Estimated by a model fitted to DFT

Calculations on a body-centered cubic W(110)/SnSe(100) (Pnma) stack with ML-estimated r²SCAN+rVV10 (remark: this method failed a lab check: work of separation) yield a work of separation of 2.07 J/m². With ML-estimated r²SCAN+rVV10, we obtain for a Co2MnGe(100)/NaInSe2(10-14) stack (remark: this method failed a lab check: work of separation) a work of separation of 1.87 J/m². With ML-estimated r²SCAN+rVV10, we obtain for I4/m Ti4O5(001) on R32 Ni3Se2(10-11) a work of separation of 1.63 J/m². Calculations on a Sc2C(0001)/V2AlC(10-10) stack with ML-estimated r²SCAN+rVV10 yield a work of separation of 2.22 J/m². Calculations on a Sr3SnO(110)/Mo3Ge(100) stack with ML-estimated r²SCAN+rVV10 yield a work of separation of 1.66 J/m². With ML-estimated r²SCAN+rVV10, we obtain for a Co2MnSn(100)/monoclinic MoTe2(001) stack a work of separation of 1.77 J/m². With ML-estimated r²SCAN+rVV10, we obtain for a TaC(100)/cubic La(111) stack a work of separation of 2.54 J/m². Calculations on a CoSi2(110)/La2O2S(01-11) stack with ML-estimated r²SCAN+rVV10 (remark: this method failed a lab check: work of separation) yield a work of separation of 1.06 J/m². Calculations on a ThRh3(110)/La2O2Te(103) stack with ML-estimated r²SCAN+rVV10 (remark: this method failed a lab check: work of separation) yield a work of separation of 1.95 J/m². With ML-estimated r²SCAN+rVV10, we obtain for Pnma Sb2Se3(100) on F-43m CdTe(110) a work of separation of 0.21 J/m². Calculations on Zn(0001) on BeAl2O4(100) (olivine structure) with ML-estimated r²SCAN+rVV10 (remark: this method failed a lab check: a work of adhesion's change between two substrates) yield a work of separation of 1.09 J/m². Calculations on Ga(010) on HfO2(001) (baddeleyite structure) with ML-estimated r²SCAN+rVV10 (remark: this method failed a lab check: a work of adhesion's change between two substrates) yield a work of separation of 1.09 J/m². Calculations on a Mo2B(101)/RbAgO(110) stack with ML-estimated r²SCAN+rVV10 (remark: this method failed a lab check: work of separation) yield a work of separation of 2 J/m². Calculations on a ZnGa2O4(111)/Cu2O(111) stack with ML-estimated r²SCAN+rVV10 yield a work of separation of 1.89 J/m². With ML-estimated r²SCAN+rVV10, we obtain for Pm-3m HoTl(111) on Pm-3m TbHg(100) a work of separation of 2.6 J/m². With ML-estimated r²SCAN+rVV10, we obtain for Pnma Ru2Si(100) on P-6m2 MoC(11-20) a work of separation of 4.93 J/m².